A fitted model's guesses for possibly hypothetical materials.

Ga2 O5 Ta1 (P4/nmm) | ML-r2SCAN+rVV10 | predicted band gap: 0.77 eV
O6 Sc1 Y3 (Ia-3), fluorine substituting for oxygen (F_O) | ML-r2SCAN with HSE06 band edges (remark: further charges may be stable) | transition level above valence band (0/-1): 5.16 eV
Hf1 Rh5 Zn2 (I4/mmm) | ML-r2SCAN | shear modulus: 99 GPa
Co1 Cu1 K1 O3 (Cmcm) | ML-HSE06 | predicted band gap: 2.80 eV
monolayer BiOBr on Ti(10-10) | ML-r2SCAN+rVV10 with HSE06 band edges (remark: this method failed a lab check) | electron barrier: -0.55 eV
Rb3Ta3Al2Te5S9 (P-1) | ML-r2SCAN and r2SCAN+rVV10 | static dielectric constant: 9.1
Si0.78125Ge0.1875Sn0.03125/Si0.875Sn0.125 heterojunction, strained to Ge (110) | ML-HSE06+SOC (remark: this method failed a lab check) | hole barrier from the first layer into the second: -0.02 eV
NbVGaC (P63mc) | ML-r2SCAN | resistivity at 300 K: 25.4 μΩ cm
Cr1 F5 K1 O1 Tl2 (I4mm) | ML-r2SCAN+U | formation energy: -2.44 eV/atom
O7 Sb2 V2 (P21/c), (001)-oriented surface, from the bulk band edges | ML-HSE06 | ionization potential: 6.07 eV
Sn4ScN5 (P63/mmc) | ML-r2SCAN | bulk modulus: 99 GPa
Al2 As4 Be1 Si1 (I-4), at 300 K | ML-r2SCAN+rVV10 | isotopically pure lattice thermal conductivity: 82 W/(m K)
ErAu/c-BN(001) contact | ML-r2SCAN with HSE06 band edges (remark: this method failed a lab check; 4f levels left out) | electron barrier: 3.26 eV
Ba1 Se4 Tb2 (Pnma), (100)-oriented surface | ML-BEEF-vdW, on RPBE's structures | adsorption energy of S by BEEF-vdW: 0.04 eV
La6Ge2SeS3 (C2/m), (100) surface | ML-r2SCAN+rVV10 | surface energy: 0.77 J/m2
InCuO2 (R-3m) | ML-r2SCAN+rVV10 | shear modulus: 39.6 GPa
Ba1 H1 K2 Sb1 (P4/mmm) | ML-r2SCAN+rVV10 | predicted band gap: 0.96 eV
AlN/In0.125Al0.5625Ga0.3125N on AlN(0001) | ML-HSE06+SOC (remark: this method failed a lab check) | electron barrier from the first layer into the second: -1.26 eV
Ba1 Mg16 Te32 Zn15 (I-42m) | ML-r2SCAN | predicted band gap: 2.14 eV
Au2 Cr1 Lu1 S4 (C2/c), lutetium-on-chromium antisite defect (Lu_Cr) | ML-DD-RSH-CAM (remark: further charges may be stable) | transition level above valence band (+1/0): 0.05 eV
In0.1875Ga0.8125As/AlP0.625Sb0.375 heterojunction, strained to In0.0625Al0.9375As0.5P0.5 (001) | ML-HSE06+SOC (remark: this method failed a lab check) | hole barrier from the first layer into the second: 0.10 eV
Mo3Ta on amorphous ZrO2 with 2 O/nm² between them | ML-r2SCAN (remark: a learned potential made the glass) | unrelaxed work of separation: 3.26 J/m²
RbLa5Mg4W4O24 (Cm), (22-3) surface | ML-r2SCAN | surface energy: 1.04 J/m2
RhSi/GaSb(100) contact | ML-r2SCAN | interface energy: 0.99 J/m²
Ge1 O64 Si31 (C2) | ML-r2SCAN | predicted band gap: 5.87 eV
rhombohedral Bi(01-15) on α-GaF3(10-14) | ML-r2SCAN+rVV10 with HSE06 band edges (remark: this method failed a lab check) | electron barrier: 0.90 eV
P4/nmm LaCuOSe(100) on P63/mmc Li3P(0001) | ML-r2SCAN+rVV10 (remark: this method failed a lab check) | work of separation: 1.09 J/m²
Ca0.9Al0.1O1.05 deposited on 3C-SiC | ML-r2SCAN with hybrid band edges (remark: a learned potential made the glass; this method failed a lab check) | electron barrier: 2.32 eV
Al1 Ge1 Se4 Y1 (P21) | ML-r2SCAN+rVV10 | electron effective mass: 0.70 m_e
Sr2Mg3Sn4Ge6O25 (Pbam) | ML-r2SCAN | electronic permittivity: 3.37
Ge1 In2 Mg1 Sb4 (I-42m), (102)-oriented surface | ML-r2SCAN | ionization potential: 4.86 eV
Hg2 Mg3 Na1 (Pmma), (001)-oriented surface | ML-r2SCAN | surface energy: 0.51 J/m2